Surrogate-model predictions

compound; theory; remark; result
film of tetragonal K2PtCl4 (001) on cubic PbSe (100); estimated r2SCAN+rVV10; -; work of separation per unit area 0.2 J/m²
film of delafossite PtCoO2 (0001) on rhombohedral B13C2 (0001); estimated r2SCAN+rVV10; -; work of separation per unit area 6.3 J/m²
Be (0001)–Ta3N5 (011) interface; estimated r2SCAN+rVV10; this method failed its lab check; interface separation energy 1.3 J/m²
film of NaCl-type ThSe (100) on rhombohedral HgIn (01-12); estimated r2SCAN+rVV10; -; work of separation per unit area 1.5 J/m²
film of orthorhombic ScAlN2 (110) [wurtzite (10-10)] on cubic MgTe2 (110); estimated r2SCAN+rVV10; -; work of separation per unit area 1.3 J/m²
film of hcp Lu (0001) on rhombohedral HgIn (10-14); estimated r2SCAN+rVV10; -; work of separation per unit area 2.4 J/m²
film of trigonal TiTe2 (0001) on rhombohedral Ba3Nb2O8 (0001); estimated r2SCAN+rVV10; this method failed a lab check: work of separation; work of separation per unit area 0.3 J/m²
film of rhombohedral B (01-12) on orthorhombic Si2N2O (110); estimated r2SCAN+rVV10; -; work of separation per unit area 3.3 J/m²
Sb (0001)–TaN-terminated Ta2N (11−21) interface; estimated r2SCAN+rVV10; this method has passed no lab check, and failed one on pairs that react; interface separation energy 1.8 J/m²
film of L21 Co2FeSi (111) on β-TeO3 (10-11); estimated r2SCAN+rVV10; this method failed a lab check: work of separation; work of separation per unit area 4.8 J/m²
film of hexagonal Cr2AlC (0001) on cubic CoSi (110); estimated r2SCAN+rVV10; -; work of separation per unit area 4.3 J/m²
Pm-3m YMg(110) on F-43m AlP(100); estimated r2SCAN+rVV10; this method failed a lab check: work of separation; work of separation per unit area 2.2 J/m²